- Y₄Pd₁₂Zn(111) [Im-3m]: ML-DFT-LDA electron work function 4.4 eV
- Sb₆P₅ [R-3c]: ML-HSE06 hybrid DFT estimated bandgap 0.0 eV
- NaFe₄Bi₃Sb₉(01-15) [R3m]: ML-r2SCAN+rVV10 electron work function 4.3 eV
- Ru3Sn2Se2 [R-3m], Ru and Sn on each other's sites, charge: 0: ML-r2SCAN meta-GGA close anti-site pair energy 3.4 eV
- YSb₃S₆(001) [P2₁/m]: an ML model of the study of adsorption in HSE06+D4 (starting from r2SCAN's structures) S adsorption energy (HSE06+D4) 0.8 eV
- tetragonal Ta₂Ni (101) contact to trigonal GeO₂ (10-10), lattice match 2: ML-r2SCAN+rVV10 with HSE06 band edges (remark: this method failed a lab check) Schottky barrier Φn 0.7 eV
- amorphous Hf0.9Mg0.1Te1.16N0.5 on GaN: ML-r2SCAN with hybrid band edges (remark: a learned potential made the glass; this method failed a lab check) conduction band offset (Hf₀.₉Mg₀.₁Te₁.₁₆N₀.₅ relative to GaN) 0.8 eV
- NaSr₃RuO₆ [P1]: ML-r2SCAN meta-GGA estimated bandgap 1.6 eV